Machine-learning estimates, not calculations

| compound | symmetry | case | functional | result |
|---|---|---|---|---|
| tungstenite (WS2) | P63/mmc | In_W-Re_W pair | surrogate HSE06 | fixed-charge binding energy for In_W(-1) + Re_W(+1) → In_W–Re_W(0) 0.49 eV |
| diamond | - | 1NN complex of one K atom in an interstitial position with the Be_C substitutional defect | surrogate HSE06 | charge-conserving binding energy for Be_C(-2) + K_i(+1) → Be_C–K_i(-1) 3.01 eV |
| wurtzite ZnO | - | complex of S at an O site and a Cr atom at an interstitial site | ML-estimated HSE06 | binding energy (positive if they attract) (between neutral defects) 0.09 eV |
| argutite (GeO2) | - | first-neighbour pair formed by In substituting for Ge and a vacant Ge site | estimated HSE06 | binding energy of the pair in charge state -5 -1.11 eV |
| Si2N2O | Cmc21 | nearest-neighbour configuration of an extra Be atom between lattice sites and B at a site normally held by Si | ML-estimated HSE06 | pair binding energy for a Fermi level at mid-gap 2.77 eV |
| monoclinic HfO2 | - | 1NN complex of interstitial O with In occupying one Hf site | surrogate HSE06 | binding energy for In_Hf(-1) + O_i(-2) → In_Hf–O_i(-3) -0.25 eV |
| zinc-blende InP | F-43m | Y on In's site next to a vacancy of P | surrogate HSE06 | binding energy for all-neutral constituents 0.43 eV |
| zinc-blende ZnSe | - | P_Se-Te_Se pair | ML-HSE06 | binding energy (positive if they attract) (P_Se(+1) + Te_Se(0) → P_Se–Te_Se(+1)) 0.69 eV |